Task: estimate the ML-r2SCAN+rVV10 result for triclinic NaGa3S5 (#1).
Answer: predicted electronic band gap 2.97 eV

Task: estimate the ML-DFT-r2SCAN result for the (210) surface of YGa3AgAs3Se2 (Pmma).
Answer: VBM depth below vacuum 5.08 eV

Q: What does ML-DFT-r2SCAN give for Pd13Sn2 (Fmmm)?
A: The shear modulus is 42.6 GPa.

Q: What does ML-r2SCAN+rVV10 with HSE06 band edges give for monolayer GaSe on Ni(110) (remark: this method failed a lab check)?
A: The barrier height ΦBn is 0.87 eV.

Task: estimate the ML-DFT-r2SCAN result for a (100)-oriented tetragonal Mo2SiO7 surface (#127).
Answer: work function φ 6.06 eV

Task: estimate the ML-DFT-HSE06 result for monoclinic Tl2PaAlSe4 (#10).
Answer: predicted electronic band gap 0.03 eV

Task: estimate the ML-DFT (LDA) result for a (10-14)-oriented rhombohedral Sr2RuGa surface (#160).
Answer: surface energy γ 0.57 J m⁻²

Q: What does ML-DFT-r2SCAN give for a dilute Ba solute in Hf (P6/mmm)?
A: The impurity solution energy relative to its pure element is 3.09 eV.

Task: estimate the ML-DFT-HSE06 result for BaGe2O6 (P-31m).
Answer: high-frequency relative permittivity 3.31

Task: estimate the ML-r2SCAN+rVV10 with HSE06 band edges result for the cubic TbHg(100)/tetragonal Sr4As2O(001) contact (remark: this method failed a lab check; 4f levels left out).
Answer: barrier height ΦBn -0.04 eV

Q: What does ML-r2SCAN with hybrid band edges give for amorphous Si0.6Sr0.4O1.6 on GaN (remark: a learned potential made the glass; this method failed a lab check)?
A: The electron injection barrier is 2.87 eV.

Task: estimate the ML-DFT-r2SCAN result for cubic Cs3Cd4F12 (#229).
Answer: shear modulus 28.2 GPa

Q: What does ML-HSE06+SOC give for In0.3125Al0.6875As/GaSb on GaAs0.9375P0.0625(001) (remark: this method failed a lab check)?
A: The conduction band discontinuity ΔEc (positive if higher in GaSb) is -0.02 eV.

Task: estimate the ML-DFT-r2SCAN result for trigonal Tb6PrNi2Sn3 (#162).
Answer: plasma frequency 2.12 eV

Task: estimate the ML-r2SCAN with HSE06 band edges result for a substitutional aluminum impurity at the silicon site (Al_{Si}) in tetragonal silicon(IV) oxide (#122) (remark: further charges may be stable).
Answer: (0/1-) thermodynamic transition level above the valence band edge 2.78 eV

Task: estimate the ML-DFT-r2SCAN result for Ba2PtHfO6 (C2/m).
Answer: high-frequency relative permittivity 5.25

Q: What does ML-r2SCAN+rVV10 give for glassy In0.58La0.42O1.5 (remark: a learned potential made the glass)?
A: The formation energy per atom (E_form) is -2.59 eV atom⁻¹.

Task: estimate the ML model of a dielectric-dependent hybrid+SOC result for AgNbO3/BiInO3 on LaInO3(001) (remark: this method failed a lab check).
Answer: valence band discontinuity ΔEv (positive if higher in AgNbO3) 0.11 eV

Q: What does ML-DFT-HSE06 give for triclinic Gd6NiCl10 (#2)?
A: The high-frequency relative permittivity is 5.66.

Q: What does an ML model of the study of a defect (r2SCAN+rVV10, against HSE06's band edges) give for an interstitial hydrogen atom (H_{i}) in monoclinic titanium trisulphide (#11) (remark: further charges may be stable)?
A: The formation energy of the defect with the Fermi level at mid-gap, under growth conditions that favour it is 1.44 eV.

Task: estimate the ML-DFT-HSE06 result for monoclinic Rb2MgSiTe4 (#5).
Answer: predicted electronic band gap 2.36 eV

Task: estimate the ML-DFT-r2SCAN result for Pd2Be9B6 (P6/mmm).
Answer: K0 176 GPa

Task: estimate the ML-r2SCAN+rVV10 result for C18H18N4O4 (P-1).
Answer: me* 5.7 m_e

Task: estimate the ML-r2SCAN+U result for rhombohedral BaSrCoWO6 (#160) (remark: without LO-TO splitting).
Answer: highest Γ-point phonon frequency 845 1/cm